Estimates, from a fitted model

Columns: ML-estimated volume per atom V₀ [Å³]; ML-estimated thermal conductivity κ [W/m·K]; ML-estimated highest Γ-point phonon frequency [cm-1]; ML-estimated θ_D [K]
LiInGe: 20.7 5.2 250 310
Zr6Mn3Co3SeO20: 11.83 2.2 730 470
Cu0.88Ag0.1In0.99Al0.01Se2: 24.6 2.6 260 220
Al2CZr3 (P4_132, #213): 17.42 11 590 420
Sr3ErRh2O9: 13.21 1.9 700 380
NdS3: 21.8 2.3 450 280
SrH4C2S2N2O2: 13.70 1.4 3000 270
CdCoAsHO5: 11.70 2.5 1800 360
Ba2Sn: 43.5 0.70 110 140
Li5C5SO: 12.19 3.8 1700 440
Ba4TiRu3S12: 22.6 0.74 450 250
RbMgF4: 14.72 2.4 500 320
ZrGaH: 13.40 20 960 420
BaTi2H6O8: 10.32 1.5 2800 400
C3N2SBr: 17.07 2.2 2200 190
LuRu5: 15.90 25 280 330
KBa9MnP7S28: 26.1 0.9 600 230
K2RuI6 (C2/m, #12): 38.2 0.62 200 110
Au3W: 16.39 24 170 210
TaCS3OF6: 17.27 1.2 1600 190
RhGaSn: 17.64 14 240 290
FeH5CNBr2O2: 13.39 1.4 3000 250
K3Cd2IrO6: 15.36 2.2 600 280
Zr7H6AsS3N2: 12.86 14 1000 450